{"compound": "β-Ga2O3/β-(AlxGa1−x)2O3 (x = 0.125) heterojunction on β-AlIn0.5Ga0.5O3(001)", "method": "an ML model of a dielectric-dependent hybrid + SOC", "remark": "this method failed a lab check", "electron barrier from the first layer into the second [eV]": 0.18}
{"compound": "Fm-3m Mg2Sn(110) contacted by Fm-3m HoAs(100)", "method": "ML-r2SCAN+rVV10 with HSE06 band edges", "remark": "this method failed a lab check; 4f levels left out", "electron barrier [eV]": 0.17}